Task: estimate the ML-r2SCAN+U result for Cd₁₃Ti₇O₃₀ in P1.
Answer: hole mass 7.0 m_e